Calculated results with some random noise added

| Crystal | System | Functional | Remark | E_bind (positive = bound) for N_O⁻¹ + N_O⁻¹ → (N_O-N_O)⁻² [eV] |
|---|---|---|---|---|
| A-type lanthanum oxide | nearest-neighbor N_O–N_O pair | approximate HSE | a level of N_O–N_O may be missing | 0.21 |